# Approximate values from a learned model for materials that may not exist

Calculations on Ac3CoO6 [Cmc21] with ML-r²SCAN yield a hole polaron mass of 7.2 m_e.